| Compound | Theory | Remark | Electron barrier height [eV] |
|---|---|---|---|
| film of BaSi on GaN(000-1) | ML-r2SCAN with HSE06 band edges | this method failed a lab check | 1.29 |
| film of NbO on ZnS(001) | ML-r2SCAN with HSE06 band edges | this method failed a lab check | 1.32 |
| film of Pb on AlGaN₂(000-1) | ML-r2SCAN with HSE06 band edges | this method failed a lab check | 2.77 |
| TaMoN on In2AsP(001) | ML-r2SCAN with HSE06 band edges | this method failed a lab check | -0.08 |
| film of LaGa₂ on O-terminated diamond(111) | ML-r2SCAN with HSE06 band edges | this method failed a lab check | 4.36 |
| film of NbN on Si(001), with interfacial Pt | ML-r2SCAN with HSE06 band edges | this method failed a lab check | 0.63 |
| Hf2Au on BAs(001) | ML-r2SCAN with HSE06 band edges | this method failed a lab check | 0.98 |
| film of Hf₅Ge₃ on GaN(10-10) | ML-r2SCAN with HSE06 band edges | this method failed a lab check | 0.71 |